Calculated results with some random noise added

HfZrO4 (space group Pc), complex of La on the Zr sublattice and the C_O substitutional defect at nearest-neighbour separation, an ordered alloy / approximate HSE06 (remark: the host may rearrange around C_O–La_Zr(+3); the host may rearrange around C_O(+4)) / binding energy associated with C_O(+4) + La_Zr(-1) → C_O–La_Zr(+3): 1.36 eV
MgO (space group Fm-3m), Na hopping via vacancies, rock-salt, on Mg's site, paired with a vacancy of Mg, charge -3 / approximate r2SCAN (remark: The guest and the vacancy have formal charges of one sign, so they may repel, and be kept together only by the definition) / migration energy (in all three dimensions): 2.15 eV
monoclinic HfO2 (space group P21/c), substitutional S on the O site immediately neighbouring substitutional Ta on the Hf site / approximate HSE06 (remark: a level of S_O–Ta_Hf may be missing) / binding energy of the complex formed via S_O(+2) + Ta_Hf(+1) → S_O–Ta_Hf(+3): -0.49 eV
hexagonal GaN, nearest-neighbour pair of the Si-on-Ga substitution and a single C atom replacing N / approximate HSE06 / location of ε(+1/0) above the valence band edge: 0.3 eV
TiN (space group Fm-3m), F_N with a neighbouring V_N, rock-salt / approximate r2SCAN / migration enthalpy (in all three dimensions): 2.84 eV
4H-SiC, carbon interstitial beside aluminum substituting for silicon / approximate HSE06 / pair binding energy (Al_Si(-1) + C_i(-1) → Al_Si–C_i(-2)): 0.24 eV
β-Ga2O3 (space group C2/m), C on O's site next to Zn on Ga's site / approximate HSE06 / transition level above valence band (0/-1): 3.5 eV
α-Al2O3, Y substituting for Al in the first coordination shell of a single O interstitial / approximate HSE06 / charge-conserving binding energy for Y_Al(0) + O_i(0) → Y_Al–O_i(0): 0.41 eV
zircon, ZrSiO4, substitutional lanthanum on the zirconium sublattice paired with an oxygen vacancy / approximate HSE06 / pair binding energy at total charge +2: 0.71 eV
h-BN (space group P63/mmc), Be on the B sublattice paired with substitutional C on the N site at nearest-neighbour distance / approximate HSE06 / binding energy at E_F = the valence band's top: 0.41 eV
β-Si3N4, H interstitial adjacent to P at a site normally held by Si / approximate HSE06 / ε(+2/0) − E_V: 1.97 eV
In2O3, F atom at an interstitial site in the -1 charge state, bixbyite / approximate r2SCAN / migration energy (in all three dimensions): 1.61 eV